Surrogate-model predictions

compound & functional & ideal work of separation (W_sep) [J m⁻²] \\
\hline
ZrSi2(001)/LaMg3(100) interface & ML-r²SCAN+rVV10 & 2.01 \\
LiCoO2(10-14)/SrO(100) interface & ML-r²SCAN+rVV10 & 0.87 \\
Ti2O(01-11)/TaRu(101) interface & ML-r²SCAN+rVV10 & 3.61 \\
Ba2Nb5O9(001)/Cs(100) interface & ML-r²SCAN+rVV10 & 1.12 \\
Pd4Se(110)/Dy(10-10) interface & ML-r²SCAN+rVV10 & 4.24 \\
MoC(10-11)/Pd2B(101) interface & ML-r²SCAN+rVV10 & 3.3 \\
Fm-3m Au(110) on Pnma Ni2Si(001) & ML-r²SCAN+rVV10 & 2.93 \\
Ru4Si3(001)/V(110) interface & ML-r²SCAN+rVV10 & 4.93 \\